# Predictions of a model fitted to DFT for materials that may not exist

We ran ML-r2SCAN + spin-orbit coupling on CO₈P₂Sr in #4 and found that its conduction-electron spin splitting is 0.0 meV. We ran ML-r2SCAN + spin-orbit coupling on C₄H₄O₄Pb in #14 and found that its conduction-electron spin splitting is 0.0 meV.